Output of a DFT surrogate for real and hypothetical materials (not calculations)

We ran ML-DFT-r2SCAN on KTaS3(101) (space group Pnma, No. 62) and found that its surface energy is 0.22 J/m2.
When MnInNiF6(0001) (space group P312, No. 149) (from the bulk band edges) is calculated with ML-r2SCAN+U, the ionization energy is 5.78 eV.
When yttrium oxytungstate(100) (space group C2/c, No. 15) is calculated with ML-DFT-r2SCAN, the surface energy is 1.03 J/m2.
We ran ML-DFT-r2SCAN on Hf4CoGe(310) (space group I422, No. 97) and found that its surface energy is 2.04 J/m2.
We ran ML-DFT-r2SCAN on the neutral point defect V_{Bi} in LiPdBi2 (space group P-3m1, No. 164) (Bi-rich conditions) and found that its formation energy is 1.29 eV.
We ran ML-r2SCAN+rVV10 with HSE06 band edges on the 1L-PtTe2/Mg(0001) interface (remark: this method failed a lab check) and found that its electron barrier is 0.85 eV.
We ran ML-r2SCAN+rVV10 with HSE06 band edges on In vacancy in InGa2P3 (space group C2/c) (in the growth that favours it most) (remark: further charges may be stable) and found that its formation energy with Fermi level in mid gap is 2.40 eV.
We ran ML-DFT-r2SCAN on the Pt2Ge/diamond(111) metal-semiconductor junction and found that its interface energy is 3.43 J/m².